A fitted model's guesses for real and hypothetical materials (not first-principles results)

At the ML-r²SCAN level, Sr4MgRe2O12 in No. 166 (remark: without LO-TO splitting) shows a highest zone-center phonon of 880 cm⁻¹. At the ML-r²SCAN level, MnAgGeTe8Ir in No. 83 (remark: without LO-TO splitting) shows a highest zone-center phonon of 206 cm⁻¹. At the ML-r²SCAN level, Ba2LuIrO6 in P2/m (remark: without LO-TO splitting) shows a highest zone-center phonon of 785 cm⁻¹. According to ML-r²SCAN, V12SiP9 in R-3m (remark: without LO-TO splitting) has a highest zone-center phonon of 474 cm⁻¹. According to ML-PBEsol+U, Sc2Ti3O9 in No. 12 (remark: without LO-TO splitting) has a highest zone-center phonon of 808 cm⁻¹. According to ML-PBEsol, SrSc4ThN6 in No. 8 (remark: without LO-TO splitting) has a highest zone-center phonon of 628 cm⁻¹. According to ML-r2SCAN+U, Cs5K5Ge4O9 in P4/mmm (remark: without LO-TO splitting) has a highest zone-center phonon of 737 cm⁻¹. At the ML-r²SCAN level, GeS2 in No. 227 (remark: without LO-TO splitting) shows a highest zone-center phonon of 375 cm⁻¹. At the ML-r²SCAN level, Bi6SeO12 in No. 148 (remark: without LO-TO splitting) shows a highest zone-center phonon of 683 cm⁻¹. At the ML-r2SCAN+rVV10 level, Bi2S5 in No. 194 (remark: without LO-TO splitting) shows a highest zone-center phonon of 458 cm⁻¹. According to ML-r²SCAN, SrK2SnF8 in No. 10 (remark: without LO-TO splitting) has a highest zone-center phonon of 550 cm⁻¹. According to ML-r²SCAN, MnCo3O2F6 in No. 14 (remark: without LO-TO splitting) has a highest zone-center phonon of 645 cm⁻¹.